Machine-learning estimates, not calculations

ML-HSE06 run on 2H-MoS₂, complex formed by Te at the S position and Ga at the S position finished: binding energy (positive if they attract) (Ga_S(+1) + Te_S(0) → Ga_S–Te_S(+1)) = 0.24 eV
ML-HSE06 run on ZnO, complex formed by an interstitial H atom and an O antisite on the Zn site (remark: shallow levels aren't counted) finished: transition level above valence band (+2/+1) = 0.41 eV
ML-HSE06 run on quartz-type GeO₂, complex formed by an interstitial vanadium atom and Al at the Ge position finished: binding energy (positive if they attract) (between neutral defects) = 4.48 eV
ML-predicted HSE06 run on GaN, complex formed by Hf at the Ga position and Ca at the Ga position finished: binding energy (positive if they attract) (Ca_Ga(0) + Hf_Ga(+1) → Ca_Ga–Hf_Ga(+1)) = 0.24 eV
ML-predicted r2SCAN run on TaN [P-6m2], Re migration by the vacancy mechanism, WC-type, on N's site, paired with a vacancy of N finished: migration barrier = 4.86 eV
estimated HSE06 run on InGaZnO4 [P2/m], B on In's site next to Re on Zn's site, an ordered alloy finished: binding energy (positive if they attract) (between neutral defects) = 0.32 eV
estimated HSE06 run on C-type Sc₂O₃, complex formed by Zr at the Sc position and Br at the O position (remark: shallow levels aren't counted) finished: transition level above valence band (+2/0) = 4.62 eV
ML-predicted HSE06 run on ferroelectric orthorhombic HfO₂, complex formed by an O self-interstitial and W at the Hf position finished: binding energy (positive if they attract) (W_Hf(-4) + O_i(-2) → W_Hf–O_i(-6)) = -0.12 eV
ML-predicted HSE06 run on 4H-SiC, complex formed by S at the C position and Cd at the C position (remark: shallow levels aren't counted) finished: transition level above valence band (+3/+2) = 0 eV
estimated HSE06 run on CdTe, complex formed by O at the Te position and Ag at the Cd position finished: binding energy (positive if they attract) (Fermi level at the conduction band's bottom) = 0.2 eV
ML-predicted HSE06 run on cubic Y₂O₃ [Ia3̄], complex formed by an interstitial N atom and Ge at the Y position (remark: shallow levels aren't counted) finished: transition level above valence band (+4/+3) = 0.64 eV
ML-predicted HSE06 run on anatase TiO₂ [I4₁/amd], complex formed by an interstitial H atom and C at the O position finished: binding energy (positive if they attract) (C_O(-2) + H_i(+1) → C_O–H_i(-1)) = 0.9 eV